# Machine-learning estimates for known or invented materials (not simulated directly)

Q: What does ML-r2SCAN give for Au₂GePr₂Si [P-6m2]?
A: The imaginary part of the interband dielectric function at 5 eV is 9.4.

Task: estimate the ML-r2SCAN result for AlGaGe [P4/mmm].
Answer: Debye characteristic temperature from the first moment of the phonon spectrum 274 K

Q: What does ML-r2SCAN give for Co₂Ge₅Y [Immm]?
A: The solar energy absorption of an opaque layer is 44.1 %.

Task: estimate the ML-r2SCAN result for the (010) F₈In₂Sr₇Te₆ surface [C2/m].
Answer: estimated surface band gap 0.76 eV